These calculated values have been blurred a little, so none is exact

1. α-Al2O3, first-neighbour pair formed by one Cl atom in place of a host O atom and C on the O sublattice: approximate HSE06 (remark: C_O–Cl_O(+4) may not be converged; the host may rearrange around C_O–Cl_O(+3); the host may rearrange around C_O–Cl_O(+4)) transition level below conduction band (+4/+3) 6.73 eV